Estimated by a model fitted to DFT

Crystal  Theory  Remark  Result
FeB-type ZrGe (110)/antiperovskite K₃OI (100) stack  ML-r²SCAN+rVV10  this method failed a lab check: work of separation  ideal work of separation (W_sep) 1.72 J/m^2
bcc Mo (110)/tetragonal Zr₃Te (110) stack  ML-r²SCAN+rVV10  -  ideal work of separation (W_sep) 4.16 J/m^2
R-3m GeSb2Te4(0001) on Fm-3m SrF2(111)  ML-r²SCAN+rVV10  -  ideal work of separation (W_sep) 0.27 J/m^2
tetragonal PdHg (101)/trigonal Pr₂O₂S (0001) stack  ML-r²SCAN+rVV10  this method failed a lab check: work of separation  ideal work of separation (W_sep) 0.76 J/m^2
I4/mcm CoSn2(110) on P6/mmm YB2(10-11)  ML-r²SCAN+rVV10  -  ideal work of separation (W_sep) 1.91 J/m^2
hexagonal TaSi₂ (0001)/hexagonal Ti₂GaC (0001) stack  ML-r²SCAN+rVV10  -  ideal work of separation (W_sep) 4.89 J/m^2
hcp Er (10-11)/cubic LaZn (110) stack  ML-r²SCAN+rVV10  -  ideal work of separation (W_sep) 2.05 J/m^2
L12 Ni₃Si (100)/cubic TiC (100) stack  ML-r²SCAN+rVV10  -  ideal work of separation (W_sep) 3.8 J/m^2
tetragonal BaO₂ (001)/tetragonal Cu₂HgSiTe₄ (001) stack  ML-r²SCAN+rVV10  -  ideal work of separation (W_sep) 0.43 J/m^2
CaCu5-type YCo₅ (10-10)/rhombohedral AlF₃ (01-12) stack  ML-r²SCAN+rVV10  this method failed a lab check: work of separation  ideal work of separation (W_sep) 1.02 J/m^2
R-3m SrCN2(01-12) on P2/c YTaO4(001)  ML-r²SCAN+rVV10  -  ideal work of separation (W_sep) 1.09 J/m^2
β′-NbRu (101)/hexagonal MgTe (10-10) stack  ML-r²SCAN+rVV10  this method failed a lab check: work of separation  ideal work of separation (W_sep) 1.55 J/m^2
bcc Li (110)/tetragonal GeO₂ (100) stack  ML-r²SCAN+rVV10  this method failed a lab check: work of separation  ideal work of separation (W_sep) 1.7 J/m^2
K (110)/Ti-terminated Ti₅Si₃ (10−11) stack  ML-r²SCAN+rVV10  this method has passed no lab check, and failed one on pairs that react  separation work 0.91 J/m^2
B2 ErMg (110)/trigonal Ti₂O (0001) stack  ML-r²SCAN+rVV10  -  ideal work of separation (W_sep) 3.15 J/m^2
D03 Fe₃Al (100)/zinc-blende BeTe (110) stack  ML-r²SCAN+rVV10  this method failed a lab check: work of separation  ideal work of separation (W_sep) 1.51 J/m^2